Output of a DFT surrogate for materials that may not exist

orthorhombic Ca3NSb [Pnma], (100)-oriented surface by ML-DFT-r2SCAN -> predicted Eg,surf 0.5 eV
cubic Gd2O7Re2 [Fd-3m], (110)-oriented surface by ML-DFT-r2SCAN -> predicted Eg,surf 0.1 eV
FeCl3 [R-3], (0001) surface by ML-r2SCAN+U+rVV10 -> predicted Eg,surf 2.2 eV
tetragonal titania [P42/mnm], (100)-oriented surface by ML-r2SCAN+U -> predicted Eg,surf 2.3 eV
orthorhombic RaS4Sc2 [Pnma], (100)-oriented surface by ML-DFT-r2SCAN -> predicted Eg,surf 1.7 eV
orthorhombic CoO4ScZn [Cmcm], (010)-oriented surface by ML-DFT-r2SCAN -> predicted Eg,surf 1.2 eV
rhombohedral AsPSi2 [R3m], (10-11)-oriented surface by ML-r2SCAN+rVV10 -> predicted Eg,surf 0.4 eV
monoclinic Ge4S3Se [P2/c], (10-1)-oriented surface by ML-r2SCAN+rVV10 -> predicted Eg,surf 0.9 eV
monoclinic LaO6Sr2Ta [P21/c], (10-1)-oriented surface by ML-DFT-r2SCAN -> predicted Eg,surf 3.9 eV
Sr4Sm2Mg5P6N18 [P1], (101) surface by ML-DFT-r2SCAN (remark: 4f levels left out) -> predicted Eg,surf 1.9 eV
Hg3MgTe4 [P-43m], (100) surface by ML-r2SCAN+rVV10 -> predicted Eg,surf 0.4 eV
monoclinic H8O6S14U [C2/m], (111)-oriented surface by ML-r2SCAN+rVV10 -> predicted Eg,surf 1.2 eV
NiPdBr6 [R-3], (10-11) surface by ML-r2SCAN+U -> predicted Eg,surf 0.6 eV
cubic nickel antimonide sulfide [P213], (100)-oriented surface by ML-DFT-r2SCAN -> predicted Eg,surf 0.4 eV
monoclinic AgKO3Ti [C2/c], (101)-oriented surface by ML-DFT-r2SCAN -> predicted Eg,surf 2.4 eV
Ag2CdSiSe4 [Pmn21], (110) surface by ML-DFT-r2SCAN -> predicted Eg,surf 0.9 eV
monoclinic C6H10N8O8Zn3 [P21/c], (011)-oriented surface by ML-DFT-r2SCAN -> predicted Eg,surf 4.1 eV
tetragonal CaInOSb [P4/nmm], (101)-oriented surface by ML-DFT-r2SCAN -> predicted Eg,surf 0.0 eV
trigonal F6Mn2Sr [P-31m], (10-12)-oriented surface by ML-DFT-r2SCAN -> predicted Eg,surf 3.4 eV
ZnCdSi2S6 [P21/m], (001) surface by ML-r2SCAN+rVV10 -> predicted Eg,surf 2.8 eV
orthorhombic potassium tetraselenotungstate [Pnma], (010)-oriented surface by ML-r2SCAN+rVV10 -> predicted Eg,surf 1.4 eV
orthorhombic BCa6NO10 [Pmmn], (011)-oriented surface by ML-r2SCAN+rVV10 -> predicted Eg,surf 1.8 eV
monoclinic AGS [C2/c], (13-1)-oriented surface by ML-r2SCAN+rVV10 -> predicted Eg,surf 1.5 eV
orthorhombic Br3Ce4NSe3 [P2221], (010)-oriented surface by ML-DFT-r2SCAN -> predicted Eg,surf 0.5 eV